Estimated by a model fitted to DFT

estimated HSE06 run on HfSiO4 [I41/amd], K_Hf-Mg_Si pair finished: complex binding energy, K_Hf(+1) + Mg_Si(0) → K_Hf–Mg_Si(+1) = 1.98 eV
ML-estimated r2SCAN run on CaF2, mobile interstitial Zr in charge state +2, fluorite-type finished: energy barrier for diffusion (excluding formation) = 2.19 eV
ML-predicted HSE06 run on beta-Si3N4, Ag in place of one Si atom next to a Re_Si substitution finished: stabilization energy of the pair in Ag_Si(0) + Re_Si(+2) → Ag_Si–Re_Si(+2) = 0.68 eV
surrogate HSE06 run on α-Al2O3, Ti_Al substitutional defect with one Cu atom in an interstitial position as its nearest neighbour (remark: shallow levels aren't counted) finished: transition level above valence band (+4/+3) = 0.36 eV
surrogate HSE06 run on monoclinic HfO2, single Cu interstitial in the first coordination shell of Ti occupying one Hf site finished: reaction energy gain for Ti_Hf(0) + Cu_i(+3) → Ti_Hf–Cu_i(+3) = 0.52 eV
surrogate HSE06 run on 2H-WS2 [P63/mmc], interstitial C next to interstitial Fe (remark: shallow levels aren't counted) finished: +2/+1 level, VBM-referenced = 0.12 eV
ML-estimated HSE06 run on 4H-SiC, vacant Si site with Cr substituting for C as its nearest neighbour finished: charge-conserving binding energy for Cr_C(+1) + v_Si(0) → Cr_C–v_Si(+1) = 4.73 eV
ML-predicted HSE06 run on baddeleyite (ZrO2), S replacing an O atom beside La in place of one Zr atom (remark: shallow levels aren't counted) finished: ε(-1/-2) above the valence band maximum = 5.2 eV
surrogate HSE06 run on bixbyite In2O3 [Ia-3], Ca on In's site next to a vacancy of In finished: binding energy of the +2 complex = 1.39 eV
surrogate HSE06 run on β-Ga2O3, P atom occupying a Ga site paired with Zn on the Ga site finished: defect-pair binding energy for P_Ga(0) + Zn_Ga(-1) → P_Ga–Zn_Ga(-1) = 0.22 eV
surrogate HSE06 run on low quartz (SiO2), nearest-neighbor pair of P replacing a Si atom and Fe at a Si site (remark: shallow levels aren't counted) finished: +1/0 thermodynamic level (from VBM) = 1.18 eV
estimated HSE06 run on diamond cubic Si [Fd-3m], C_Si-P_Si pair finished: charge-neutral pair binding energy = -0.09 eV
ML-HSE06 run on hexagonal La2O3, nearest-neighbor pair of a S_O substitution and a N atom occupying an O site (remark: shallow levels aren't counted) finished: transition level for +5/+3 relative to the VBM = 1.66 eV
ML-predicted HSE06 run on wurtzite AlN, Mg_Al-Li_i pair finished: defect-pair binding energy for Mg_Al(-1) + Li_i(+1) → Mg_Al–Li_i(0) = 0.81 eV
surrogate HSE06 run on 2H-MoS2 [P63/mmc], interstitial Li with the Sc_Mo substitutional defect as its nearest neighbour finished: binding energy when E_F lies at the valence band's top = 0.51 eV
ML-HSE06 run on periclase (MgO), single O vacancy and one Be atom in place of a host Mg atom side by side (remark: shallow levels aren't counted) finished: ε(+2/+1) referenced to the valence band edge = 3.03 eV